Estimated by a model fitted to DFT

Calculations on the Dy$_{2}$O$_{2}$Te(103)/cubic CsPbBr$_{3}$(110) interface with ML-r²SCAN+rVV10 yield a work of separation of 0.49 J/m².

With ML-r²SCAN+rVV10, we obtain for the SrHg(110)/Tb$_{2}$O$_{2}$Te(103) interface (remark: this method failed a lab check: work of separation) a work of separation of 1.06 J/m².